Properties predicted by machine learning for possibly hypothetical materials (not simulated directly)

When NiCo4Pt (P-6) is calculated with ML-r2SCAN, the magnetisation is 1.458 T. We ran ML-r2SCAN on CeNO4 (I41/amd) and found that its magnetisation is 0.107 T.